Estimates for ideal, clean interfaces

According to surrogate r2SCAN+rVV10, PdGe (111)/Li3N (11-20) (remark: this method failed a lab check: work of separation) has an interface separation energy of 2.02 J m⁻².
According to surrogate r2SCAN+rVV10, Ru2B3 (10-10)/CdSnAs2 (100) (remark: this method failed a lab check: work of separation) has an interface separation energy of 1.79 J m⁻².
At the surrogate r2SCAN+rVV10 level, K (110) bonded to MoSi2 (001) (remark: this method has passed no lab check, and failed one on pairs that react) shows a work of interfacial separation per unit area of 1.05 J m⁻².
According to surrogate r2SCAN+rVV10, P-6m2 WC(11-20) on P21 HfZrO4(10-2) [ferroelectric hafnia (210)] (remark: this method failed a lab check: work of separation) has an interface separation energy of 2.41 J m⁻².
At the surrogate r2SCAN+rVV10 level, SrPd5 (0001)/Te2O5 (001) (remark: this method failed a lab check: work of separation) shows an interface separation energy of 1.48 J m⁻².
At the surrogate r2SCAN+rVV10 level, Ir2P (100)/Al (110) shows an interface separation energy of 5.68 J m⁻².
According to surrogate r2SCAN+rVV10, F-43m BAs(111)B on Pnnm OsSb2(010) has an interface separation energy of 1.91 J m⁻².
According to surrogate r2SCAN+rVV10, CuAu (101) bonded to VSi2 (11−21) (remark: this method has passed no lab check, and failed one on pairs that react) has a work of interfacial separation per unit area of 2.57 J m⁻².
At the surrogate r2SCAN+rVV10 level, YZn (110)/hexagonal MoTe2 (0001) (remark: this method failed a lab check: work of separation) shows an interface separation energy of 1.04 J m⁻².
At the surrogate r2SCAN+rVV10 level, Fddd Ag2SeO4(001) on Fd-3m ZnGa2O4(111) shows an interface separation energy of 1.57 J m⁻².
At the surrogate r2SCAN+rVV10 level, Cr (100)/MnPS3 (001) (remark: this method failed a lab check: work of separation) shows an interface separation energy of 2.33 J m⁻².
According to surrogate r2SCAN+rVV10, Pt (100)/CrB (111) has an interface separation energy of 4.68 J m⁻².
According to surrogate r2SCAN+rVV10, P-421c Pd4S(001) on I41/a AgTcO4(001) (remark: this method failed a lab check: work of separation) has an interface separation energy of 1.31 J m⁻².
According to surrogate r2SCAN+rVV10, Bi2Ru2O7 (100)/Rb2PtC2 (10-10) (remark: this method failed a lab check: work of separation) has an interface separation energy of 1.41 J m⁻².
At the surrogate r2SCAN+rVV10 level, BaPd (010)/NaErS2 (0001) (remark: this method failed a lab check: work of separation) shows an interface separation energy of 0.8 J m⁻².
According to surrogate r2SCAN+rVV10, Y2C (0001)/BaMg2Bi2 (10-11) (remark: this method failed a lab check: work of separation) has an interface separation energy of 1.08 J m⁻².
At the surrogate r2SCAN+rVV10 level, Ta2B (101)/HoMg (100) shows an interface separation energy of 3.34 J m⁻².
According to surrogate r2SCAN+rVV10, Fm-3m PbTe(110) on Fm-3m Mg2Sn(110) has an interface separation energy of 1 J m⁻².
At the surrogate r2SCAN+rVV10 level, CoPt (101)/Ga4GeO8 (20-1) (remark: this method failed a lab check: work of separation) shows an interface separation energy of 0.49 J m⁻².
According to surrogate r2SCAN+rVV10, Pr (0001)/ZrIr3 (111) has an interface separation energy of 3.52 J m⁻².
According to surrogate r2SCAN+rVV10, P4/mmm TiAl(101) on Pmmn Cu3Al(021) has an interface separation energy of 3.32 J m⁻².
At the surrogate r2SCAN+rVV10 level, Ir (111)/Mg2V2O7 (010) (remark: this method failed a lab check: work of separation) shows an interface separation energy of 1.1 J m⁻².
According to surrogate r2SCAN+rVV10, Zn(0001) on Na2O(111) (antifluorite structure) (remark: this method failed a lab check: a work of adhesion's change between two substrates) has a work of interfacial separation per unit area of 0.64 J m⁻².
At the surrogate r2SCAN+rVV10 level, W(110) on WO3(001) (monoclinic tungsten trioxide structure) (remark: this method failed a lab check: a work of adhesion's change between two substrates) shows a work of interfacial separation per unit area of 1.65 J m⁻².